- Na3V(SO4)3 (P-1), at 300 K: ML-r2SCAN meta-GGA isotope-pure lattice thermal conductivity (LTC) 1.1 W m-1 K-1
- Mg3Sc6TeS13 (Fmm2), at 300 K: ML-r2SCAN meta-GGA isotope-pure lattice thermal conductivity (LTC) 3.1 W m-1 K-1
- TmTlO3 (Pnma), at 300 K: ML-r2SCAN meta-GGA isotope-pure lattice thermal conductivity (LTC) 1.9 W m-1 K-1
- YAgTe2 (P-42_1m), at 300 K: ML-r2SCAN+rVV10 isotope-pure lattice thermal conductivity (LTC) 1.2 W m-1 K-1
- In4Sb4Te3Se8O (Imma), temperature: 300: ML-r2SCAN+rVV10 average LTC at 300 K excluding isotope scattering, from r2SCAN Boltzmann transport calculations 0.9 W m-1 K-1
- CuNiO2 (C2/m), at 300 K: ML-r2SCAN+U isotope-pure lattice thermal conductivity (LTC) 30 W m-1 K-1
- ZnPtTeO6 (P-31c), at 300 K: ML-r2SCAN meta-GGA isotope-pure lattice thermal conductivity (LTC) 10 W m-1 K-1
- HfGe4O10 (Aea2): ML-r2SCAN meta-GGA average LTC at 300 K excluding isotope scattering, from r2SCAN Boltzmann transport calculations 10 W m-1 K-1
- Sn(OH)Br (P3): ML-r2SCAN meta-GGA average LTC at 300 K excluding isotope scattering, from r2SCAN Boltzmann transport calculations 1.4 W m-1 K-1
- NaAgSc2Se4 (Pbca), temperature: 300: ML-r2SCAN+rVV10 average LTC at 300 K excluding isotope scattering, from r2SCAN Boltzmann transport calculations 1.1 W m-1 K-1
- Mg3CTe (Pm-3m), temperature: 300: ML-r2SCAN+rVV10 average LTC at 300 K excluding isotope scattering, from r2SCAN Boltzmann transport calculations 7 W m-1 K-1
- ZnScAlTe4 (I-4): ML-r2SCAN meta-GGA average LTC at 300 K excluding isotope scattering, from r2SCAN Boltzmann transport calculations 2.2 W m-1 K-1
- manganese metavanadate (MnV2O6) (C2/c), at 300 K: ML-r2SCAN+U isotope-pure lattice thermal conductivity (LTC) 2.3 W m-1 K-1
- IrO(NO3)2 (C2), temperature: 300: ML-r2SCAN meta-GGA average LTC at 300 K excluding isotope scattering, from r2SCAN Boltzmann transport calculations 2.3 W m-1 K-1
- ordered In0.5Sc0.5N (Pna2_1): ML-r2SCAN meta-GGA average LTC at 300 K excluding isotope scattering, from r2SCAN Boltzmann transport calculations 33 W m-1 K-1
- Li2CaZr3I10 (P4_2/mbc), temperature: 300: ML-r2SCAN+rVV10 average LTC at 300 K excluding isotope scattering, from r2SCAN Boltzmann transport calculations 0.8 W m-1 K-1
- Ca2Mg5SiTe2S6 (R3), at 300 K: ML-r2SCAN meta-GGA isotope-pure lattice thermal conductivity (LTC) 1.9 W m-1 K-1
- Mg2SiF8 (C2/m), at 300 K: ML-r2SCAN meta-GGA isotope-pure lattice thermal conductivity (LTC) 7 W m-1 K-1
- WAs2S4 (R3m), temperature: 300: ML-r2SCAN+rVV10 average LTC at 300 K excluding isotope scattering, from r2SCAN Boltzmann transport calculations 13 W m-1 K-1
- LaSe3 (P2_1/m): ML-r2SCAN+rVV10 average LTC at 300 K excluding isotope scattering, from r2SCAN Boltzmann transport calculations 2.0 W m-1 K-1
- Sr2Ca2Nb2O9 (R-3m), at 300 K: ML-r2SCAN meta-GGA isotope-pure lattice thermal conductivity (LTC) 2.4 W m-1 K-1
- Sr2Mg3S5 (I4/mmm), temperature: 300: ML-r2SCAN meta-GGA average LTC at 300 K excluding isotope scattering, from r2SCAN Boltzmann transport calculations 2.4 W m-1 K-1
- Ba2Sc2Te5 (Cmcm), temperature: 300: ML-r2SCAN meta-GGA average LTC at 300 K excluding isotope scattering, from r2SCAN Boltzmann transport calculations 0.9 W m-1 K-1
- Ca2RuP4 (Pbca): ML-r2SCAN+D4 average LTC at 300 K excluding isotope scattering, from r2SCAN Boltzmann transport calculations 5 W m-1 K-1
- Rb2TiGe3O9 (P6_3/m): ML-r2SCAN meta-GGA average LTC at 300 K excluding isotope scattering, from r2SCAN Boltzmann transport calculations 1.8 W m-1 K-1
- Ba2YbTaO6 (P2_1/c), at 300 K: ML-r2SCAN meta-GGA isotope-pure lattice thermal conductivity (LTC) 2.4 W m-1 K-1
- Mg7Ni2Mn7O16 (Pm), at 300 K: ML-r2SCAN+U isotope-pure lattice thermal conductivity (LTC) 10 W m-1 K-1
- BaSi2As2 (P2_1/c), at 300 K: ML-r2SCAN+rVV10 isotope-pure lattice thermal conductivity (LTC) 2.6 W m-1 K-1
- ordered Ge0.5Si0.5Se2 (P222_1), at 300 K: ML-r2SCAN+rVV10 isotope-pure lattice thermal conductivity (LTC) 3 W m-1 K-1
- AgCuSiSe3 (Cc): ML-r2SCAN+rVV10 average LTC at 300 K excluding isotope scattering, from r2SCAN Boltzmann transport calculations 0.8 W m-1 K-1
- Sr6Mg2Si2Te5As4 (R-3m), temperature: 300: ML-r2SCAN+rVV10 average LTC at 300 K excluding isotope scattering, from r2SCAN Boltzmann transport calculations 2.2 W m-1 K-1
- SnGe2Te3 (Cm): ML-r2SCAN+rVV10 average LTC at 300 K excluding isotope scattering, from r2SCAN Boltzmann transport calculations 2.1 W m-1 K-1